Approximate values: calculated results with some random noise added.

Turning to a P4$_{2}$/mnm tin dioxide (100)/Fm$\bar{3}$m calcium oxide (100) stack, the approximate r²SCAN+rVV10 with HSE06 band edges valence-band edge of the film above that of the substrate amounts to about -2.34 eV.
For a R$\bar{3}$m RbYS$_{2}$(11$\bar{2}$0)/F$\bar{4}$3m SiGe(110) stack, approximate r²SCAN+rVV10 with HSE06 band edges gives the valence-band edge of the film above that of the substrate as -1.94 eV.
Result for a F$\bar{4}$3m zinc selenide (100)/Fd$\bar{3}$m magnesium indium sulfide (100) stack, approximate r²SCAN+rVV10 with HSE06 band edges level, valence-band edge of the film above that of the substrate: 0.14 eV.
If you need the valence-band edge of the film above that of the substrate for an I$\bar{4}$2d silica(001)/Fm$\bar{3}$m magnesium oxide (100) stack, approximate r²SCAN+rVV10 with HSE06 band edges gives about -1.86 eV.
Result for a Pmc2$_{1}$ ScAlN$_{2}$(010) [wurtzite (10-10)]/P4$_{2}$/mnm tin dioxide (100) stack, approximate r²SCAN+rVV10 with HSE06 band edges level, valence-band edge of the film above that of the substrate: about 1.27 eV.
Q: What is the approximate r²SCAN+rVV10 with HSE06 band edges valence-band edge of the film above that of the substrate for a Pnnm iron diselenide (101)/Im$\bar{3}$ iridium triarsenide (100) stack? A: -0.66 eV.
Density functional theory with approximate r²SCAN+rVV10 with HSE06 band edges puts the valence-band edge of the film above that of the substrate for Pnma SrCO3(100) on R-3c Cr2O3(0001) at about -1.45 eV.
The short answer is that the approximate r²SCAN+rVV10 with HSE06 band edges valence-band edge of the film above that of the substrate for a Fm$\bar{3}$m thorium dioxide (111)/C2/m yttrium disilicate (110) stack is 0.5 eV.
